Machine-learning estimates, not calculations

Task: estimate the ML-predicted HSE06 result for an interstitial Li atom in the first coordination shell of a single N interstitial in monoclinic HfO2 (remark: shallow levels aren't counted).
Answer: transition level for 0/-2 relative to the VBM 3.43 eV

Q: What does estimated HSE06 give for Al on the Ga site next to Fe replacing a Ga atom in beta-Ga2O3 (C2/m)?
A: The charge-conserving binding energy for Al_Ga(0) + Fe_Ga(-1) → Al_Ga–Fe_Ga(-1) is 0.01 eV.

Task: estimate the estimated HSE06 result for C substituting for Al next to Fe replacing an Al atom in α-Al2O3 (R-3c) (remark: shallow levels aren't counted).
Answer: +3/+2 ionization level above the VBM 0.16 eV

Task: estimate the surrogate r2SCAN result for vacancy-mediated P diffusion in In2O3 (Ia-3) (bixbyite, on O's site, paired with a vacancy of O, charge +1).
Answer: migration barrier 2.26 eV

Q: What does surrogate HSE06 give for C on O's site next to Mg on Sc's site in C-type Sc2O3?
A: The binding energy (positive if they attract) (C_O(+1) + Mg_Sc(-1) → C_O–Mg_Sc(0)) is 0.69 eV.

Task: estimate the surrogate HSE06 result for a complex of substitutional P on the O sublattice and Y in place of one Zr atom in Hf0.5Zr0.5O2 in hafnia's polar orthorhombic form, with Hf and Zr in alternate (001) planes.
Answer: binding energy for all-neutral constituents 2.52 eV

Q: What does estimated r2SCAN give for P migration by the interstitial mechanism in GaN (P63mc) (wurtzite, charge +1)?
A: The long-range migration barrier is 1.24 eV.

Q: What does ML-predicted HSE06 give for C at a site normally held by La immediately neighbouring substitutional Y on the La site in rhombohedral LaAlO3 (R-3c) (remark: shallow levels aren't counted)?
A: The location of ε(+1/-1) above the valence band edge is 3.49 eV.

Task: estimate the ML-estimated r2SCAN result for Cl hopping via vacancies in AlAs (F-43m) (zinc-blende, on As's site, paired with a vacancy of As, charge -1).
Answer: migration enthalpy 2.77 eV

Task: estimate the ML-HSE06 result for As on the S site next to a P atom occupying a S site in 2H-MoS2.
Answer: energy gain upon As_S(0) + P_S(-1) → As_S–P_S(-1) 0.18 eV

Q: What does estimated HSE06 give for a complex of Sn substituting for Cd and an extra, interstitial Be atom in zinc-blende CdTe?
A: The binding energy (positive if they attract) (Sn_Cd(0) + Be_i(0) → Sn_Cd–Be_i(0)) is 0.61 eV.

Q: What does ML-predicted HSE06 give for the Al_Zn-Cr_i pair in B4 ZnO?
A: The binding energy when E_F lies at the valence band's top is -1.57 eV.